Values estimated by a neural network for known or invented materials.

## CeF6NaNi (#163)
ML-r²SCAN+U results
electron effective mass m*: 44 m₀

## La(111) on LaOCl(001) (matlockite structure)
ML-r²SCAN+rVV10 with HSE06 band edges results
ΦBn: 0.79 eV

## amorphous Hf34Mg6.5O29.8N29.8
ML-r²SCAN+rVV10 results
remark: a learned potential made the glass
elastic modulus: 160 GPa

## Al3NTa3 (#227)
ML-HSE06 hybrid DFT results
predicted Eg: 0.00 eV

## HfTi5Fe6 (Cmmm)
ML-HSE06 hybrid DFT results
predicted Eg: 0.00 eV

## Fd-3m Ge(110) on F-43m ScNiBi(110)
ML-r²SCAN+rVV10 with HSE06 band edges results
VBO (Ge relative to ScNiBi): -0.10 eV

## K0.5Na0.5Ta0.25Nb0.75O3/LaAlO3 on LaScO3(001)
an ML model of a dielectric-dependent hybrid with spin–orbit coupling results
remark: this method failed a lab check
VBO (K0.5Na0.5Ta0.25Nb0.75O3 relative to LaAlO3): 0.10 eV

## Al3In2Li5Te10 (#122), temperature: 300
ML-r²SCAN+rVV10 results
average LTC at 300 K excluding isotope scattering, from r2SCAN Boltzmann transport calculations: 3.4 W m-1 K-1